- ZnAl31As31Po (#8), vacancy on the As sublattice: ML-r2SCAN with HSE06 band edges (remark: further charges may be stable) (+/0) level relative to the valence band maximum 1.05 eV
- intermetallic Pd2Ni9Cu (#123): ML-r2SCAN plasma energy ħω_p 5.87 eV
- amorphous W47Zr53: ML-r2SCAN (remark: a learned potential made the glass) gravimetric density 11.34 g/cm3
- Er2Mg2(CN2) (#164), V_{Mg} migration, ion charge: -2, path: the easiest: ML-r2SCAN on a learned potential's paths diffusion barrier 1.19 eV